Output of a DFT surrogate for possibly hypothetical materials (not simulated directly):

monoclinic Li₂Mn₂N₃ [C2/m, monoclinic]; ML-hybrid DFT (HSE06); estimated band gap 0.1 eV
NH4LuP2Se7 [P21/c]; ML-hybrid DFT (HSE06); estimated band gap 2.5 eV
orthorhombic MgBeSiO₄ [Pnma, orthorhombic]; ML-hybrid DFT (HSE06); estimated band gap 7.6 eV
monoclinic In₁₀Te₆As₃P₃ [Pc, monoclinic]; ML-hybrid DFT (HSE06); estimated band gap 0.9 eV